Predictions of a model fitted to DFT for materials that may not exist.

1. amorphous Ta58Si35Al7 oxynitride with 50% N: ML-r²SCAN (remark: a learned potential made the glass) zero-frequency dielectric constant 16.0
2. ZrTaN2 [P63/mmc]: ML-r2SCAN, quasi-harmonic to first order direction-averaged linear expansion coefficient αL(300 K) computed with the r2SCAN functional 6.1 ppm/°C
3. Au (100)/monolayer TiS3 contact: ML-r2SCAN+rVV10 unrelaxed separation energy per unit area 0.71 J m-2
4. InAlP2 (001) contacted by ScGa3: ML-r2SCAN with HSE06 band edges (remark: this method failed a lab check) Schottky barrier to the conduction band 0.88 eV
5. AuP10 [P-1]: ML-r2SCAN+rVV10 formation energy per atom 0.00 eV/atom
6. amorphous S-Sn-Ge-Si (22 at.% Sn, 9 at.% Ge and 9 at.% Si, balance S): an ML model of a learned potential mass density 3.29 g/cm3
7. NiSi2O5 [P-31m]: ML-HSEsol estimated bandgap energy 5.47 eV
8. Nb2NiRuSn2 [I-42d], P dopant on a Sn site, in the growth regime where the defect forms most readily: ML-r2SCAN with HSE06 band edges (remark: further charges may be stable) defect formation enthalpy with the Fermi energy at midgap 0.78 eV